Predictions of a model fitted to DFT for materials that may not exist:

We ran ML-r2SCAN meta-GGA on the (010) face of Mg2Y2NaAsS4 [C2/m, No. 12] and found that its ionization energy is 4.4 eV. When the (100) face of Sn3Zn3AcBa3P7 [C2/c, No. 15] is calculated with ML-r²SCAN+rVV10, the ionization energy is 3.8 eV. When the (010) surface of Pr2Ti3O9 [Imma] is calculated with ML-r2SCAN meta-GGA (remark: 4f levels left out), the ionization energy is 6.5 eV. We ran ML-r²SCAN+rVV10 on the (10-1) face of AlLiNa2F6 [P21/c, No. 14] and found that its ionization energy is 8.5 eV.